Pd (001)–HfGeO<sub>4</sub> (001) interface by ML-r²SCAN+rVV10 with HSE06 band edges => electron barrier 2.32 eV
Bi(0001) on InTaO4(010) (wolframite structure) by ML-r²SCAN+rVV10 with HSE06 band edges => electron barrier 2.14 eV
Sb(0001) on ScPO4(100) (zircon structure) by ML-r²SCAN+rVV10 with HSE06 band edges => electron barrier 2.07 eV
Bi(0001) on Ta2O5(111) (B-type pentoxide structure) by ML-r²SCAN+rVV10 with HSE06 band edges => electron barrier 1.08 eV
Ni (111)–MgSiN<sub>2</sub> (010) interface by ML-r²SCAN+rVV10 with HSE06 band edges => electron barrier 3.03 eV
V (110)–Y<sub>2</sub>Si<sub>2</sub>O<sub>7</sub> (111) interface by ML-r²SCAN+rVV10 with HSE06 band edges => electron barrier 1.81 eV
Ca (001)–BaF<sub>2</sub> (111) interface by ML-r²SCAN+rVV10 with HSE06 band edges => electron barrier 1.24 eV
Ni(001) on BaO-ended BaSnO3(001) (cubic perovskite structure) by ML-r²SCAN+rVV10 with HSE06 band edges => electron barrier -0.28 eV
Al (111)–Mg<sub>2</sub>SiO<sub>4</sub> (100) interface by ML-r²SCAN+rVV10 with HSE06 band edges => electron barrier 2.52 eV
Tl(0001) on NaCl(001) (rock salt structure) by ML-r²SCAN+rVV10 with HSE06 band edges => electron barrier 2.48 eV
TiN (001)–K-terminated KMgF<sub>3</sub> (001) interface by ML-r²SCAN+rVV10 with HSE06 band edges => electron barrier 3.04 eV
K (110)–baddeleyite-type HfO<sub>2</sub> (001) interface by ML-r²SCAN+rVV10 with HSE06 band edges => electron barrier 0.80 eV